Crystal, Symmetry, System, Functional, Remark, Result
stack with a mixed oxide of polonium (50%) and radium (50%) between amorphous SiO₂ and amorphous HfO₂, -, -, ML-DFT (r2SCAN), a learned potential made the glass; this method failed a lab check; the HfO2 is largely crystalline, threshold shift -1.32 V
C12H8WN8, P21, -, ML-r2SCAN+rVV10, -, bulk modulus 15 GPa
Pnma SnSe (100) covered by Pm3̄m SrHg (110), -, -, ML-r2SCAN+rVV10, this method failed a lab check, work of separation 1.0 J/m²
intermetallic La₂PtAu, "Pmn2₁, no. 31", -, ML-DFT (r2SCAN), -, formation energy -1.1 eV/atom
HfZrCl8, C2, -, ML-hybrid DFT (HSE06), -, estimated band gap 4.6 eV
amorphous As₅₂Ge₈Ga₇Te₂₇S₆, -, -, ML-r2SCAN+D3, a learned potential made the glass, estimated gap without tail states 1.2 eV
NASICON-type NaHf₂(AsO₄)₃, -, "Er(Na), at the allowed chemical potentials that minimize its formation energy", ML-r2SCAN with HSE06 band edges, further charges may be stable, formation energy with Fermi level in mid gap 2.6 eV
actinium indium oxide Ac₃InO₆, "Cmc2₁, no. 36", (021) face, ML-r2SCAN+rVV10, -, surface energy 1.0 J/m2
monolayer MoSe2 on Ag(110), -, -, ML-r2SCAN+rVV10, -, unrelaxed work of separation 0.8 J/m²
intermetallic TaW₇, "Im3̄m, no. 229", "W diffusion via vacancies, path: the easiest", ML-r2SCAN on a learned potential's paths, -, migration barrier 2.4 eV
P2₁/c Bi₂O₃ (010) covered by Pnma Ca₃AsN (100), -, -, ML-r2SCAN+rVV10, this method failed a lab check, work of separation 1.4 J/m²
La7PdTa24O72, P1, -, ML-hybrid DFT (HSE06), -, estimated band gap 2.4 eV